Estimates, from a fitted model

Columns: ML-estimated mean atomic volume [Å³]; ML-estimated thermal conductivity [W/(m K)]; ML-estimated bulk modulus K [GPa]; ML-estimated ΔH_f [eV/atom]; ML-estimated Young's modulus [GPa]
Ag$_{2}$Ga$_{2}$SiSe$_{6}$, 23.9 0.51 42.7 -0.56 50
KZnH6C4F4O2, 10.76 1.4 18.5 -1.17 23.8
TiW$_{2}$O$_{8}$, 16.56 3.7 79 -2.46 90
SrTmAgSe$_{3}$, 25.0 1.0 52 -1.68 69
GeP$_{2}$Se$_{3}$S$_{3}$, 26.2 2.0 13.9 -0.27 21.1
Cs$_{3}$NbS$_{4}$, 35.9 0.8 16.9 -1.45 17.9
CsCdCO$_{3}$F, 16.01 1.5 58 -1.94 60
Ba$_{4}$SbPO, 33.4 0.76 38.8 -1.66 54
Sr0.7Ba4.3Al2In2IrClO13, 15.50 1.9 105 -2.63 114
BaLu$_{6}$Si$_{7}$O$_{24}$, 12.86 3.4 140 -3.53 166
RbZn$_{4}$(LaO$_{3}$)$_{3}$, 14.80 2.0 103 -2.64 123
Ag$_{2}$Cu$_{2}$Si$_{4}$Li$_{4}$O$_{13}$, 11.42 2.7 85 -2.25 93
PrTlS$_{2}$, 27.5 1.2 42.9 -1.65 60
ClCsO$_{7}$P$_{2}$Si, 15.90 2.1 37.3 -2.59 68
ZrSn2Te3Se, 30.1 0.8 31.0 -0.65 45.7
NdErMo$_{2}$O$_{9}$, 14.41 2.3 99 -2.81 102
Cs2ZnI4, 47.1 0.48 9.4 -1.40 12.1
HoAu$_{2}$Ge$_{2}$, 19.11 20 106 -0.50 83
Hg$_{2}$Ge, 23.0 12 55 0.09 35.4
TaC$_{2}$O$_{2}$N$_{3}$, 15.59 4.3 28.0 -0.80 42.9
Nd$_{4}$In$_{5}$O$_{13}$, 13.95 4.6 162 -2.75 166
Fe4CBr6O, 24.4 1.6 20.0 -0.68 26.4
orthorhombic Na$_{2}$AsS$_{2}$ [#19], 23.1 1.2 22.9 -0.89 31.5
Ba$_{4}$Ge$_{3}$S$_{9}$Br$_{2}$, 28.6 0.78 30.1 -1.55 39.3
La3GeAsO9 [P21/c], 14.12 2.1 120 -2.98 132
Cs$_{3}$Te$_{2}$Br$_{9}$, 36.7 0.39 13.1 -1.19 17.6
FeC$_{2}$S$_{2}$O$_{6}$F$_{6}$, 13.84 1.9 16.6 -1.54 26.7
YBO$_{4}$, 10.80 7.3 164 -2.92 191
monoclinic HfLa$_{3}$O$_{3}$ [#12], 20.0 4.2 94 -2.78 113
Br8C4H10O3Ta2, 17.38 1.2 10.8 -0.76 16.3
Na$_{2}$Mg$_{2}$S$_{3}$O$_{12}$, 11.60 2.6 57 -2.16 86
Sm$_{2}$CaAl$_{2}$O$_{7}$, 11.19 3.3 173 -3.65 260